Estimated by a model fitted to DFT

compound	symmetry	case	functional	remark	result
zinc-blende CdTe	F-43m	W_Cd-Fe_i pair	ML-estimated HSE06	-	binding energy of the neutral pair 0.35 eV
ZrO2	P21/c	Bi migration by the interstitial mechanism, monoclinic, charge -1	surrogate HSE06	-	activation energy for migration 1.74 eV
HfSiO4	I41/amd	I_O-Re_Si pair	surrogate HSE06	shallow levels aren't counted	ε(-3/-4) referenced to the valence band edge 7.07 eV
fluorite CeO2	-	Ca on Ce's site next to La on Ce's site	ML-estimated HSE06	shallow levels aren't counted	energy of the 0/-1 transition above the valence band top 0.8 eV